# Estimates from a network trained on simulations for real and hypothetical materials (not simulated directly)

When melt-quenched amorphous Si3Se2 is calculated with ML-r2SCAN+rVV10 (remark: a learned potential made the glass), the elastic modulus (E) is 42.8 GPa.
When melt-quenched amorphous Te-Ga-Se (25 at.% Ga and 22 at.% Se, balance Te) is calculated with ML-r2SCAN+rVV10 (remark: a learned potential made the glass), the elastic modulus (E) is 23.3 GPa.
When melt-quenched amorphous H-Ti (43 at.% Ti, balance H, 1.779 g/cm3) is calculated with ML-r2SCAN+rVV10 (remark: a learned potential made the glass), the elastic modulus (E) is 112 GPa.
We ran ML-r2SCAN on amorphous Co47B22Si17Fe14 (remark: a learned potential made the glass; the modulus is about 15% above a fully relaxed glass's) and found that its elastic modulus (E) is 197 GPa.
When a-Ni-W-P-Al (35 at.% W, 13 at.% P and 10 at.% Al, balance Ni) is calculated with ML-r2SCAN (remark: a learned potential made the glass; the modulus is about 15% above a fully relaxed glass's), the elastic modulus (E) is 176 GPa.
We ran ML-r2SCAN+rVV10 on melt-quenched amorphous Te-Ag-Se (39 at.% Ag and 17 at.% Se, balance Te) (remark: a learned potential made the glass) and found that its elastic modulus (E) is 33.2 GPa.
When melt-quenched amorphous Ti-Hf-Zr-Al-O (cation ratio Ti:Hf:Zr:Al = 63:20:10:7) is calculated with ML-r2SCAN+rVV10 (remark: a learned potential made the glass), the elastic modulus (E) is 133 GPa.
When amorphous Sn79Mg11Hf8In2 oxide is calculated with ML-r2SCAN+rVV10 (remark: a learned potential made the glass), the elastic modulus (E) is 131 GPa.
We ran ML-r2SCAN+rVV10 on melt-quenched amorphous Ta-Zr-Hf-O (cation ratio Ta:Zr:Hf = 68:16:16) (remark: a learned potential made the glass) and found that its elastic modulus (E) is 105 GPa.
When melt-quenched amorphous Si24.8Al12.8O50N12.5 is calculated with ML-r2SCAN+rVV10 (remark: a learned potential made the glass), the elastic modulus (E) is 118 GPa.
We ran ML-r2SCAN+rVV10 on melt-quenched amorphous In-Zn-Ge-O (cation ratio In:Zn:Ge = 86:7:7) (remark: a learned potential made the glass) and found that its elastic modulus (E) is 106 GPa.
When melt-quenched amorphous K-Ga-Al-O (cation ratio K:Ga:Al = 90:6:4) is calculated with ML-r2SCAN+rVV10 (remark: a learned potential made the glass), the elastic modulus (E) is 25.4 GPa.
When a-Fe-Ni-P-Sc (12 at.% Ni, 10 at.% P and 3 at.% Sc, balance Fe) is calculated with ML-r2SCAN (remark: a learned potential made the glass; the modulus is about 15% above a fully relaxed glass's), the elastic modulus (E) is 138 GPa.
We ran ML-r2SCAN+rVV10 on amorphous Hf69Co20Mg11 oxide (remark: a learned potential made the glass) and found that its elastic modulus (E) is 141 GPa.
We ran ML-r2SCAN+rVV10 on melt-quenched amorphous Ge-Si-Se (27 at.% Si and 26 at.% Se, balance Ge) (remark: a learned potential made the glass) and found that its elastic modulus (E) is 66 GPa.
When melt-quenched amorphous Si-Zn-B-O (cation ratio Si:Zn:B = 45:29:26) is calculated with ML-r2SCAN+rVV10 (remark: a learned potential made the glass), the elastic modulus (E) is 55 GPa.
We ran ML-r2SCAN+rVV10 on amorphous S70Nb30 oxide (remark: a learned potential made the glass) and found that its elastic modulus (E) is 49.4 GPa.
We ran ML-r2SCAN+rVV10 on melt-quenched amorphous Ge-Al-Ti-O (cation ratio Ge:Al:Ti = 84:10:6) (remark: a learned potential made the glass) and found that its elastic modulus (E) is 47.4 GPa.
When melt-quenched amorphous Al-Si-Ti-B-O (cation ratio Al:Si:Ti:B = 31:31:20:18) is calculated with ML-r2SCAN+rVV10 (remark: a learned potential made the glass), the elastic modulus (E) is 77 GPa.
We ran ML-r2SCAN+rVV10 on melt-quenched amorphous Zr-H (34 at.% H, balance Zr, 2.624 g/cm3) (remark: a learned potential made the glass) and found that its elastic modulus (E) is 118 GPa.
When melt-quenched amorphous IGTO (Sn:In:Ga = 67:24:9) is calculated with ML-r2SCAN+rVV10 (remark: a learned potential made the glass), the elastic modulus (E) is 124 GPa.
When melt-quenched amorphous In-W-Zn-O (cation ratio In:W:Zn = 50:26:24) is calculated with ML-r2SCAN+rVV10 (remark: a learned potential made the glass), the elastic modulus (E) is 81 GPa.
We ran ML-r2SCAN+rVV10 on melt-quenched amorphous (Mg0.52Zn0.48)O (remark: a learned potential made the glass) and found that its elastic modulus (E) is 104 GPa.
When melt-quenched amorphous Si-Bi-O (cation ratio Si:Bi = 65:35) is calculated with ML-r2SCAN+rVV10 (remark: a learned potential made the glass), the elastic modulus (E) is 55 GPa.
When a-Co-Zr-B (5 at.% Zr and 5 at.% B, balance Co) is calculated with ML-r2SCAN (remark: a learned potential made the glass; the modulus is about 15% above a fully relaxed glass's), the elastic modulus (E) is 153 GPa.
We ran ML-r2SCAN+rVV10 on amorphous Si59H41 at 2.115 g/cm³ (remark: a learned potential made the glass) and found that its elastic modulus (E) is 78 GPa.
When amorphous In8Se92 is calculated with ML-r2SCAN+rVV10 (remark: a learned potential made the glass), the elastic modulus (E) is 14.2 GPa.
We ran ML-r2SCAN+rVV10 on amorphous Hf66Mg18Y11Al5 oxide (remark: a learned potential made the glass) and found that its elastic modulus (E) is 143 GPa.
When melt-quenched amorphous Ba21.1Te16.6Si3.7O52.1N6.4 is calculated with ML-r2SCAN+rVV10 (remark: a learned potential made the glass), the elastic modulus (E) is 34.9 GPa.
We ran ML-r2SCAN+rVV10 on amorphous Ga51Sn31Zn18 oxide (remark: a learned potential made the glass) and found that its elastic modulus (E) is 120 GPa.
When melt-quenched amorphous B0.552C0.448:H (33 at.% H, 1.921 g/cm3) is calculated with ML-r2SCAN+rVV10 (remark: a learned potential made the glass), the elastic modulus (E) is 169 GPa.
When a-Co-P-C (35 at.% P and 3 at.% C, balance Co) is calculated with ML-r2SCAN (remark: a learned potential made the glass; the modulus is about 15% above a fully relaxed glass's), the elastic modulus (E) is 174 GPa.